SrBa$_2$Te$_3$ in P-3m1, trigonal by ML-r²SCAN+rVV10 -> predicted volume deformation potential of the minimum direct band gap 1.9 eV